The following values are all machine-learning estimates of the named functional's results, rather than calculations or measurements. Some random noise has been added.

What does ML-estimated r2SCAN give for the solute segregation energy (energy with the dopant at its preferred interface site less that with it in the semiconductor) of interstitial Mo at the Sr (fcc)/Si(001) interface (remark: an idealized interface)? -1.54 eV.
The predicted defect-pair binding energy (all species neutral, positive for attraction) for Sr occupying one Al site and the Al interstitial in adjacent positions in the AlAs lattice, using ML-estimated HSE06, is about 2.21 eV.
What does ML-estimated HSE06 give for the interstitial trapping energy of C at an interstitial site held at the NV complex in Si (remark: all defects neutral)? 5.0 eV.
For one N atom in an interstitial position immediately neighbouring one Si atom in place of a host In atom in zinc-blende InP, the ML-estimated HSE06 binding energy (drop in energy from two distant neutral defects to one neutral pair) is 2.27 eV.
In the ML-estimated HSE06 description of the Nb_Ga substitutional defect and the Zr_Ga substitutional defect side by side in Ga2O3, the association energy (energy released on pairing, with all species neutral) is about 0.1 eV.
In the case of the Pt(001)/La2SiO5(100) (X1 oxyorthosilicate structure) junction incorporating an amount of S equivalent to 0.31 ML (remark: this method failed a lab check: a work of adhesion's change between two substrates), the relaxed film-substrate work of separation from ML-estimated r2SCAN+rVV10 is about 0.66 J/m2.
